Estimates, from a fitted model

Li₅ZrAs₃ | ML-estimated band gap | 2.08 eV